Estimates for ideal, clean interfaces

Formula & Functional & Remark & Work of interfacial separation [J/m^2] \\
\hline
AlB2-type YSi2(10-10) deposited on CaTe(100) & ML-estimated r2SCAN+rVV10 & this method failed a lab check: work of separation & 0.43 \\
NbSe2(0001) deposited on Mg2Sn(111) & ML-estimated r2SCAN+rVV10 & this method failed a lab check: work of separation & 0.96 \\
CoSn2(110) deposited on Y2Si2O7(010) & ML-estimated r2SCAN+rVV10 & this method failed a lab check: work of separation & 0.91 \\
NbSi2(10-10) deposited on hexagonal La(0001) & ML-estimated r2SCAN+rVV10 & - & 3.01 \\
bcc W(100) deposited on CrSi2(10-10) & ML-estimated r2SCAN+rVV10 & this method failed a lab check: work of separation & 5.28 \\
C2/m NbAs2(10-1) on C2/m Nb6C5(110) & ML-estimated r2SCAN+rVV10 & - & 2.65 \\
TmIn3(110) deposited on YH2(110) & ML-estimated r2SCAN+rVV10 & - & 1.58 \\
Ni2Si(001) deposited on HfO2(011) [Pbca] & ML-estimated r2SCAN+rVV10 & this method failed a lab check: work of separation & 1.71 \\